Surrogate-model predictions

With ML-HSE06, we obtain for the Mg_C-Cu_i pair in diamond an energy released by the reaction Mg_C(-2) + Cu_i(+1) → Mg_C–Cu_i(-1) of 3.99 eV. With ML-predicted HSE06, we obtain for an extra O atom between lattice sites immediately neighbouring the Se-on-N substitution in β-Si3N4 (remark: shallow levels aren't counted) a +1/-1 level below the conduction band minimum of 4.11 eV.